Estimates, from a fitted model

For each compound: ML-estimated modulus of compression [GPa]; ML-estimated melting point [K]; ML-estimated highest Raman-active frequency [cm-1]
Zn2Mo3N [P4132, #213] is 230 1647 580
Fe2S3O8 [P63mc, #186] is 39 835 1100
Ni3Mo4O12 is 150 1453 840
Pb2NiO2Cu2S2 is 70 1163 550
BaBi2Se4 [R-3m, #166] is 37 1199 160
Nb0.6Zr2.4B2 is 160 2332 610
Ce2InPd2 is 72 1404 160
LaPt4P12 [Im-3, #204] is 160 1596 490
Ta3Ga2 is 190 2120 310
Mn1.9V0.1Sb is 59 1233 240
Rb4W5Li4Se2O23 is 41 995 1000
BaTl3 is 30 987 110
In3IO [R3m, #160] is 31 745 350
Ta2Pd3S8 is 28 1210 460
FCl is 7.7 176 640
Ni2Sb is 150 1368 260
Fe(WO4)F [C2/c] is 90 1297 1000
BAs3 is 66 1007 620
Ga2(CoGe)3 is 140 1136 310
Cd(BrO3)2 is 25 617 840
SrLaSi4N7 is 170 2191 1100
VRhP is 210 1723 420
W2AlC is 260 2369 640
Re2B is 400 2747 520
NdRuO4 is 150 1721 710
BaZn(CO3)2 [R-3c] is 68 1198 1400
Ti3Si0.28Ge0.72C2 [P63/mmc] is 180 2471 680
GaInSe3 is 36 1125 280
Ta3Fe3WO15 is 200 1712 900
TeC4O4 is 12 509 2100
SrAs3 [P-1, #2] is 42 1209 270
KTa(AsO4)2 is 30 1330 1000